crystal  space group  theory  remark  result
film of Fe₂B on Si(001), with interfacial Sb  -  ML-r2SCAN with HSE06 band edges  this method failed a lab check  electron injection barrier 0.4 eV
Sr₄Pd₂Mn₃  C2/m  ML-r²SCAN  -  formation energy per atom -0.2 eV atom⁻¹
LuIrSi₃  I4mm  ML-r²SCAN  -  plasma frequency 4.2 eV
AlSiAs  R3m  ML-r2SCAN+D4  -  bulk modulus B 80 GPa